# ML estimates

With ML-r2SCAN on a learned potential's paths, we obtain for V_La migration in La2Mo3O12 (lanthanum(III) molybdate) (No. 15) (ion charge: 3, path: the easiest) a migration energy ΔEm of 1.96 eV.

With ML-r2SCAN+rVV10, we obtain for the (51-2) surface of ordered In0.5GaAl0.5Se3 (No. 15) an ionization potential (IP) of 6.06 eV.

Calculations on the (110) surface of MnHfO4 (No. 13) (from the bulk band edges) with ML-HSE06 hybrid DFT yield an ionization potential (IP) of 8.26 eV.

Calculations on AmSe (No. 6) with ML-r2SCAN meta-GGA yield a bulk modulus K of 50.9 GPa.

Calculations on a W(110)/scheelite-type SrMoO4(001) stack with ML-r2SCAN+rVV10 with HSE06 band edges yield an electron barrier height of 0.84 eV.

With ML-HSE06 hybrid DFT, we obtain for Te5P6N4 (No. 63) an estimated band-gap energy of 0.82 eV.

Calculations on the interchange of one Nb atom and one Ca atom in Ca2Nb2O7 (calcium pyroniobate) (No. 36) (charge: 0) with ML-r2SCAN meta-GGA yield a swap energy ΔE_swap for two nearby atoms of 2.58 eV.

Calculations on Tl2YSbTe4 (No. 10) with ML-r2SCAN+rVV10 yield an electron effective mass m* of 0.197 m_0.

With ML-r2SCAN meta-GGA, we obtain for a dilute Ga impurity in Fe (iron) (No. 225) a ΔH_sol (elemental solute reference) of -0.40 eV.

With ML-r2SCAN meta-GGA, we obtain for SrY2O4 (Pc) (at 300 K) a lattice contribution to thermal conductivity in the isotopically pure limit of 3.6 W/(m·K).

Calculations on Pb10H8AgCuN5O8 (No. 2) with ML-HSE06 hybrid DFT yield an estimated band-gap energy of 1.95 eV.

Calculations on ordered CuIn0.5Ga0.5Te2 (No. 31) with ML-r2SCAN meta-GGA yield a heat of formation of -0.34 eV atom⁻¹.